Surrogate-model predictions

Within ML-predicted r2SCAN+rVV10, Cmc21 MoP2(010) on P63mc PbI2(0001) (remark: this method failed a lab check: work of separation) is found to have an ideal work of separation (W_sep) of 0.23 J m-2.

cubic CaSe (100)/rhombohedral Al4C3 (0001) was studied in ML-predicted r2SCAN+rVV10, where its ideal work of separation (W_sep) equals 0.52 J m-2.